Formula; Symmetry; Functional; Reflectance at a wavelength of 550 nm [%]
Pt₂Sr₃P₃; Cmcm, #63; ML-DFT-r2SCAN; 35.5